Surrogate-model predictions for possibly hypothetical materials

crystal & space group & method & r2SCAN-calculated average linear thermal expansivity at room temperature [ppm/°C] \\
\hline
scandium gallium silicide (Sc2Ga2Si3) & C2/m & ML-r²SCAN, quasi-harmonic to first order & 11.4 \\